{"formula": "Cd2SnGeP4", "sg": "I-4", "case": "Ge vacancy", "xc": "ML-HSE06", "remark": "further charges may be stable", "transition level above valence band (+1/0) [eV]": 0.38}
{"formula": "tetragonal TiPbO₃", "sg": "No. 99", "case": "Tb on the Pb site", "xc": "ML-r2SCAN with HSE06 band edges", "remark": "further charges may be stable; 4f levels left out", "transition level above valence band (+1/0) [eV]": 2.77}
{"formula": "tetragonal Nd₁₀S₁₉", "sg": "No. 86", "case": "N on the S site", "xc": "ML-DD-RSH-CAM", "remark": "further charges may be stable; 4f levels left out", "transition level above valence band (+1/0) [eV]": 0.35}
{"formula": "monoclinic ZrCa₃Si₂O₉", "sg": "No. 14", "case": "Y on the Ca site", "xc": "ML-r2SCAN with HSE06 band edges", "remark": "further charges may be stable", "transition level above valence band (+1/0) [eV]": 5.38}
{"formula": "CdZnO2", "sg": "Pna21", "case": "Al on Zn's site", "xc": "ML-HSE06", "remark": "further charges may be stable", "transition level above valence band (+1/0) [eV]": 1.58}
{"formula": "cubic ordered CdS₀.₂₅Se₀.₇₅", "sg": "No. 215", "case": "Se antisite on the Cd site", "xc": "ML-r2SCAN+rVV10 with HSE06 band edges", "remark": "further charges may be stable", "transition level above valence band (+1/0) [eV]": 0.52}
{"formula": "orthorhombic ordered Mg₀.₇₅Hg₀.₂₅O", "sg": "No. 65", "case": "H at an interstitial site", "xc": "ML-HSE06", "remark": "further charges may be stable", "transition level above valence band (+1/0) [eV]": 2.13}
{"formula": "Ga7AlP8", "sg": "F-43m", "case": "O on P's site", "xc": "ML-r2SCAN with HSE06 band edges", "remark": "further charges may be stable", "transition level above valence band (+1/0) [eV]": 1.18}
{"formula": "tetragonal BeNa₂SiTe₄", "sg": "No. 121", "case": "Be antisite on the Na site", "xc": "ML-r2SCAN+rVV10 with HSE06 band edges", "remark": "further charges may be stable", "transition level above valence band (+1/0) [eV]": 1.11}
{"formula": "rhombohedral ScBO₃", "sg": "No. 167", "case": "Si on the B site", "xc": "ML-HSE06", "remark": "further charges may be stable", "transition level above valence band (+1/0) [eV]": 4.96}
{"formula": "orthorhombic Al₂Ra₃F₁₂", "sg": "No. 58", "case": "Si on the Al site", "xc": "ML-DD-RSH-CAM", "remark": "further charges may be stable", "transition level above valence band (+1/0) [eV]": 8.97}
{"formula": "Cu2CdSnTe3S", "sg": "Cm", "case": "Ca on Cu's site", "xc": "ML-HSE06", "remark": "further charges may be stable", "transition level above valence band (+1/0) [eV]": 0.67}
{"formula": "cubic Cd₃Y₄F₁₈", "sg": "No. 217", "case": "F vacancy", "xc": "ML-r2SCAN with HSE06 band edges", "remark": "further charges may be stable", "transition level above valence band (+1/0) [eV]": 5.96}
{"formula": "monoclinic SrTe₂O₂N₂", "sg": "No. 15", "case": "Te self-interstitial", "xc": "ML-DD-RSH-CAM", "remark": "further charges may be stable", "transition level above valence band (+1/0) [eV]": 1.94}
{"formula": "monoclinic Cd₂Si₂As₃Sb", "sg": "No. 5", "case": "Ga on the Si site", "xc": "ML-r2SCAN+rVV10 with HSE06 band edges", "remark": "further charges may be stable", "transition level above valence band (+1/0) [eV]": 0.01}
{"formula": "clinopyroxene MgCaGe₂O₆", "case": "Li on the Ca site", "xc": "ML-r2SCAN with HSE06 band edges", "remark": "further charges may be stable", "transition level above valence band (+1/0) [eV]": 0.64}